Calculated results with some random noise added

With approximate HSE06, we obtain for Sr on Hf's site next to Ti on Hf's site in Hf0.5Zr0.5O2 in hafnia's polar orthorhombic form, with Hf and Zr in alternate (001) planes an energy lowering upon pairing, Sr_Hf(-2) + Ti_Hf(-1) → Sr_Hf–Ti_Hf(-3) of -0.17 eV.
With approximate HSE06, we obtain for Si at a site normally held by C with S on the C sublattice as its nearest neighbour in 4H-SiC (space group P63mc) a neutral complex dissociation energy of -0.07 eV.
With approximate HSE06, we obtain for a complex of Zn at a site normally held by Al and the Hf-on-Al substitution at nearest-neighbour separation in wurtzite AlN a binding energy (positive if they attract) (Hf_Al(+1) + Zn_Al(0) → Hf_Al–Zn_Al(+1)) of 0 eV.
With approximate HSE06, we obtain for S on O's site next to Ti on Hf's site in monoclinic HfO2 a pair binding energy at total charge +4 of 1.41 eV.
Calculations on the first-neighbour pair formed by the O vacancy and H at an interstitial site in zircon (ZrSiO4) with approximate HSE06 yield a charge-conserving binding energy for v_O(0) + H_i(-1) → v_O–H_i(-1) of 0.72 eV.
Calculations on the Ge_Y-N_O pair in bixbyite Y2O3 with approximate HSE06 (remark: some electrons of Ge_Y–N_O(-3) may be the host's own; some electrons of Ge_Y(-2) may be the host's own) yield a stabilization energy of the pair in Ge_Y(-2) + N_O(-1) → Ge_Y–N_O(-3) of 0.3 eV.
With approximate HSE06, we obtain for the nearest-neighbour pair of the N_O substitutional defect and one H atom in an interstitial position in β-Ga2O3 a pair binding energy (N_O(+2) + H_i(+1) → N_O–H_i(+3)) of -0.84 eV.
With approximate HSE06, we obtain for the first-neighbour pair formed by the F-on-O substitution and a single La vacancy in rhombohedral LaAlO3 (space group R-3c) a complex binding energy for total charge 0 of 0.2 eV.
Calculations on the first-neighbour pair formed by the O monovacancy and a single C atom replacing Al in α-Al2O3 with approximate HSE06 (remark: a lower state of C_Al–v_O(+4) may be missing; C_Al–v_O(+4) may not be converged; C_Al–v_O can rearrange into a lower defect) yield a binding energy (positive if they attract) (C_Al(+2) + v_O(+2) → C_Al–v_O(+4)) of 0.3 eV.
Calculations on one Ag atom in place of a host Zn atom paired with Al occupying one Zn site at nearest-neighbour distance in zinc-blende ZnS (space group F-43m) with approximate HSE06 yield a binding energy (positive if they attract) (Ag_Zn(-1) + Al_Zn(+1) → Ag_Zn–Al_Zn(0)) of 0.41 eV.
Calculations on the Cl_S-Nb_Mo pair in bulk 2H-MoS2 with approximate HSE06 yield a binding energy (positive if they attract) (between neutral defects) of 1.24 eV.
Calculations on a vacant O site beside a Li atom occupying a Be site in wurtzite BeO (space group P63mc) with approximate HSE06 yield a neutral binding energy of 3.81 eV.